ML estimates for known or invented materials (not calculations):

Compound & Symmetry & Functional & Predicted band gap [eV] \\
\hline
IInS4Sb2 & C2/m & ML-DD-RSH-CAM with spin-orbit coupling & 2.0 \\